Neither calculated nor measured, every value below is a machine-learned model's estimate of what the named method would find. Some random noise has been added.

Density functional theory with ML-HSE puts the binding energy (neutral defects, isolated defects minus complex) for the F-Pd pair (F_i–Pd_Ge) in diamond-cubic germanium (Fd-3m) at 0.8 eV.
System: one carbon atom in an interstitial position added to a vacancy whose nearest neighbours include four As in diamond cubic Si (remark: all defects neutral); functional: ML-HSE; interstitial-to-cluster binding energy: 0.1 eV.
The table lists the ML-HSE E_b for neutral defects (positive if bound) for Cd on Si's site next to interstitial Sc in diamond cubic Si (Fd-3m) as 2.32 eV.
For diamond cubic silicon (Fd-3m, No. 227) containing one titanium atom in an interstitial position attached to the vacancy-centred As4V cluster (remark: all defects neutral), the stepwise interstitial binding energy at the ML-HSE level of theory is 1.7 eV.
Property: interstitial detachment energy (cost of moving the added interstitial far from the cluster, all species neutral); system: interstitial carbon added to the vacancy-centred In2V cluster in diamond-cubic germanium; ML-HSE value: 4.66 eV.
The ML-HSE prediction for the binding energy (positive if they attract) (between neutral defects) of the Ni(i)-Na(Ge) associate in zinc-blende Si0.5Ge0.5 (chemically ordered alloy) is 2.5 eV.
In the case of the vacancy-dopant cluster PV in diamond cubic Si (Fd$\bar{3}$m) after capturing one titanium atom in an interstitial position (remark: all defects neutral), the incremental interstitial binding energy from ML-HSE is 3.38 eV.
The ML-HSE prediction for the pair binding energy (energy released on pairing) for neutral defects of Ag on Ge's site next to Ta on Ge's site in zinc-blende SiGe (F-43m, an ordered alloy) is 1.23 eV.
Note that the ML-HSE binding energy of the complex (neutral pair from neutral constituents, positive = bound) for Na on Si's site next to Sb on Si's site in diamond cubic Si (Fd-3m) is 1.76 eV.
For a system consisting of a vacancy whose nearest neighbours include three Si and one S in diamond-cubic germanium, the ML-HSE vacancy-dopant cluster binding energy (amount by which the neutral cluster lies below all its isolated neutral parts) is about 1.63 eV.
[ML-HSE] The binding energy (positive if they attract) (between neutral defects) for a substitutional Be impurity neighboring a substitutional Sb impurity in diamond cubic silicon (No. 227) is 1.93 eV.
The ML-HSE binding energy Eb (neutral defects, positive = bound) for C on Ge's site next to interstitial B in diamond-cubic Ge (Fd-3m) is 2.56 eV.
